Estimates from a network trained on simulations for known or invented materials.

compound, functional, remark, energy of formation [eV atom⁻¹]
B₂₃Ni₆₂Ta₁₅ metallic glass, ML-DFT (r2SCAN), a learned potential made the glass, -0.2
B₁₄Co₁₁Fe₇₅ metallic glass, ML-DFT (r2SCAN), a learned potential made the glass, 0.1
Hf₃₆Zr₆₄ metallic glass, ML-DFT (r2SCAN), a learned potential made the glass, 0.1
a-Nb₀.₈₄W₀.₁₆O₂.₅₈, ML-r2SCAN+rVV10, a learned potential made the glass, -2.7